Estimated by a model fitted to DFT

At the ML-estimated HSE06 level, the iodine-hafnium pair (I_O–Hf_Al) in alpha-alumina shows a binding energy of the complex (positive = bound) for (Hf_Al-I_O)^• formed from Hf_Al^× + I_O^• of 0.6 eV.
According to estimated HSE06, Mo on Hf's site next to interstitial O in HfO2 [Pca21] has a binding energy of the complex (positive = bound) for (Mo_Hf-O_i)′′ formed from Mo_Hf^× + O_i′′ of 0.19 eV.
According to ML-predicted HSE06, the titanium-sodium pair (Ti_La–Na_La) in rhombohedral perovskite lanthanum aluminate has a binding energy of the complex (positive = bound) for EF at the CBM of -0.15 eV.
According to estimated HSE06, the complex formed by a substitutional boron impurity at the zinc site and a substitutional manganese impurity at the zinc site in wurtzite zinc oxide [No. 186] has a binding energy of the complex (positive = bound) for (B_Zn-Mn_Zn)^• formed from B_Zn^• + Mn_Zn^× of 0.18 eV.
At the ML-HSE06 level, the palladium-germanium pair (Pd_Si–Ge_Si) in diamond cubic silicon (remark: shallow levels aren't counted) shows an acceptor ionization energy (0/−) of 0.94 eV.
At the ML-predicted HSE06 level, the hydrogen-strontium pair (H_i–Sr_Ca) in fluorite calcium fluoride shows a binding energy of the complex (positive = bound) for neutral defects of 0.04 eV.
At the ML-HSE06 level, the yttrium-strontium pair (Y_B–Sr_B) in zinc-blende boron arsenide shows a binding energy of the complex (positive = bound) for (Sr_B-Y_B)^× formed from Sr_B^× + Y_B^× of 0.33 eV.
According to ML-estimated HSE06, Cl on P's site next to N on P's site in zinc-blende InP [F-43m] has a binding energy of the complex (positive = bound) for (Cl_P-N_P)^× formed from Cl_P^× + N_P^× of 0.27 eV.
According to ML-predicted HSE06, the cobalt-tin pair (Co_i–Sn_Ga) in beta-gallium oxide [C2/m, no. 12] has a binding energy of the complex (positive = bound) for (Sn_Ga-Co_i)^•• formed from Sn_Ga^• + Co_i^• of -0.53 eV.
According to ML-HSE06, Zr migration by the interstitial mechanism in YOF [R-3m] (rhombohedral, charge +2) has a migration barrier of 1.92 eV.
According to estimated HSE06, Hf on Y's site next to interstitial Cu in cubic Y2O3 [Ia-3] has a binding energy of the complex (positive = bound) for (Hf_Y-Cu_i)′ formed from Hf_Y^× + Cu_i′ of 0.48 eV.
At the ML-HSE06 level, the phosphorus-aluminum pair (P_O–Al_Sc) in cubic scandium oxide [Ia-3, no. 206] shows a binding energy of the complex (positive = bound) for (Al_Sc-P_O)^• formed from Al_Sc^× + P_O^• of 1.1 eV.
According to ML-HSE06, the carbon-molybdenum pair (C_i–Mo_In) in bixbyite indium oxide has a binding energy of the complex (positive = bound) for (Mo_In-C_i)^× formed from Mo_In^• + C_i^× + e⁻ of 1.54 eV.
According to ML-HSE06, the yttrium-iron pair (Y_Zr–Fe_Zr) in m-zirconia has a binding energy of the complex (positive = bound) for Fermi level at the host's own trapped hole's level of 0.4 eV.
According to estimated r2SCAN, migration of the nickel interstitial in ordered zinc-blende SiGe [F-43m, no. 216] (doubly positive) has a migration barrier of 0.62 eV.
At the ML-HSE06 level, Sc on Hf's site next to Ta on Zr's site in HfZrO4 [Pc] (an ordered alloy) shows a binding energy of the complex (positive = bound) for neutral defects of 4.24 eV.
According to ML-HSE06, Na on Zn's site next to a vacancy of Ga in InGaZnO4 [P2/m] (an ordered alloy) has a binding energy of the complex (positive = bound) for neutral defects of 1.33 eV.
At the ML-estimated HSE06 level, a vacancy of Ge next to interstitial Fe in alpha-quartz GeO2 [P3121] (remark: shallow levels aren't counted) shows a trap level Et − Ev (−/2−) of 3.98 eV.
At the ML-estimated HSE06 level, the manganese-fluorine pair (Mn_Mg–F_O) in rock-salt magnesium oxide shows a binding energy of the complex (positive = bound) for (F_O-Mn_Mg)^•• formed from F_O^• + Mn_Mg^• of -0.39 eV.
According to ML-HSE06, the nickel-phosphorus pair (Ni_i–P_C) in 4H-silicon carbide [P6_3mc, no. 186] has a binding energy of the complex (positive = bound) for neutral defects of 0.84 eV.
At the ML-estimated HSE06 level, the tantalum-beryllium pair (Ta_Hf–Be_Si) in hafnium silicate (HfSiO4) [I4_1/amd, no. 141] shows a binding energy of the complex (positive = bound) for EF at the VBM of -0.14 eV.
At the ML-predicted HSE06 level, the copper-sodium pair (Cu_i–Na_Sr) in antiferrodistortive strontium titanate shows a binding energy of the complex (positive = bound) for (Na_Sr-Cu_i)^• formed from Na_Sr′ + Cu_i^•• of 0.4 eV.
At the ML-predicted HSE06 level, the vacancy-arsenic pair (Vac_O–As_Sn) in tetragonal rutile tin dioxide shows a binding energy of the complex (positive = bound) for (As_Sn-Vac_O)^••• formed from As_Sn^• + Vac_O^•• of -0.38 eV.
At the ML-estimated HSE06 level, the nickel-magnesium pair (Ni_i–Mg_W) in 2H-tungsten disulfide (remark: shallow levels aren't counted) shows an acceptor ionization energy (0/−) of 0.36 eV.
At the ML-predicted r2SCAN level, Ge migration by the interstitial mechanism in LiTaO3 [R3c] (rhombohedral, charge -2) shows a migration barrier of 0.98 eV.
According to surrogate HSE06, migration of the zirconium interstitial in zinc-blende gallium antimonide [F-43m, no. 216] (net charge 0) has a migration barrier of 1.51 eV.
At the ML-estimated HSE06 level, K on Si's site next to Zr on Si's site in beta-Si3N4 [P63/m] (remark: shallow levels aren't counted) shows a trap level Et − Ev (+/0) of 0.98 eV.
According to ML-HSE06, the zirconium-strontium pair (Zr_Al–Sr_Al) in 2H-aluminum nitride (remark: shallow levels aren't counted) has a trap level Et − Ev (+/0) of 0.81 eV.
At the surrogate HSE06 level, Hf on Ga's site next to Mn on Ga's site in wurtzite GaN [P63mc] (remark: shallow levels aren't counted) shows a trap level Et − Ev (2+/+) of 0.41 eV.
According to ML-estimated HSE06, the copper-vacancy pair (Cu_i–Vac_Si) in α-quartz silica [P3_221, no. 154] has a binding energy of the complex (positive = bound) for (Vac_Si-Cu_i)^× formed from Vac_Si′ + Cu_i^• of 4.48 eV.
At the ML-estimated HSE06 level, Ti on La's site next to Y on La's site in hexagonal La2O3 [P-3m1] (remark: shallow levels aren't counted) shows an acceptor ionization energy (0/−) of 4.43 eV.
According to surrogate r2SCAN, migration of the ruthenium interstitial in diamond-cubic carbon [Fd-3m, no. 227] (singly positive) has a migration barrier of 2.81 eV.